Estimates for ideal, clean interfaces

CuAu3(111) on ruthenium(10-11) / ML-r2SCAN+rVV10 / work of separation 3.6 J/m²
dititanium nitride (110) on terbium monotelluride (100) / ML-r2SCAN+rVV10 / work of separation 2 J/m²
Pm-3m ScPt(110) on Pm-3m ScAl3(110) / ML-r2SCAN+rVV10 / work of separation 2.5 J/m²
silver thiophosphate (100) on osmium diantimonide (101) / ML-r2SCAN+rVV10 / work of separation 1.3 J/m²
thorium dioxide (110)–nickel(111) interface / ML-r2SCAN+rVV10 (remark: this method failed a lab check: a work of adhesion's change between two substrates) / work of separation 1.3 J/m²
CaAg(111) on niobium diselenide (0001) / ML-r2SCAN+rVV10 / work of separation 1.8 J/m²
I4/mmm HfH2(101) on P21/m TaS3(10-1) / ML-r2SCAN+rVV10 / work of separation 1.4 J/m²
dizirconium silicide (101) on hexagonal lanthanum(0001) / ML-r2SCAN+rVV10 / work of separation 2.6 J/m²
Fm-3m NaCl(100) on R-3m Sr3P2O8(0001) / ML-r2SCAN+rVV10 / work of separation 0.4 J/m²
NdPt2(110) on barium selenide (100) / ML-r2SCAN+rVV10 (remark: this method failed a lab check: work of separation) / work of separation 1.1 J/m²
Ti8C5(01-12) on cuprous chromite (1-102) / ML-r2SCAN+rVV10 (remark: this method failed a lab check: work of separation) / work of separation 2.6 J/m²
TiRu(100) on Ta2Se3(10-1) / ML-r2SCAN+rVV10 / work of separation 2.3 J/m²
Fm-3m Au(110) on Fm-3m SnF3(110) / ML-r2SCAN+rVV10 (remark: this method failed a lab check: work of separation) / work of separation 0.5 J/m²
Fm-3m Co2FeAl(110) on Pm-3m CsCl(110) / ML-r2SCAN+rVV10 (remark: this method failed a lab check: work of separation) / work of separation 0.4 J/m²
chromium tetraboride (101) on NbIr(100) / ML-r2SCAN+rVV10 / work of separation 4.1 J/m²
dicobalt boride (101) on Ru7B3(11-20) / ML-r2SCAN+rVV10 / work of separation 4.8 J/m²